Estimates, from a fitted model

Table. ML-estimated band gap [eV].
Cd2SrK14C2O14: 3.42
Ag2Sr3Ge2Se8: 1.93
Tb5AgS7.52Se0.48: 2.26
Ta0.2Sb1.8Te3: 0.33
Na0.85Au0.15Nd3GeS7: 2.60
H3SeI3O: 1.86
FeH4NCl3: 3.48
Ba4As2Se6O21: 4.45
MgHf2P2O10 (P2_1/c): 6.48
Cu2O0.98N0.02: 2.25
Ba2SmTa0.25Sb0.75O6: 4.13
W2H7C6NO9: 3.19
CdGd2O4 (I-42d): 4.01
Ga6P: 0.94
Nd0.2Dy3.8TiSe4O4: 0.30
PrAsH4O6: 5.21
Ba2NaO2 (Pnma): 2.44
Bi0.47Sb1.53Te3: 0.17
Co2Pr2Se2O3: 1.39
PdTe2O7.36Cl0.64: 2.02
Rb2Zn2Te3: 2.53
RbSnCl3 (Pm-3m): 2.83
Cr3Al4GdO12 (R32): 3.94
Ta2Ge2O7 (Fd-3m): 2.62